Machine-learning estimates, not calculations

Formula	Space group	System	Functional	Remark	Transition level (+/-) above E_v [eV]
monoclinic HfO2	P2_1/c	Te-Sc pair (Te_{O}–Sc_{Hf})	ML-predicted hybrid DFT (HSE06)	shallow levels aren't counted	2.36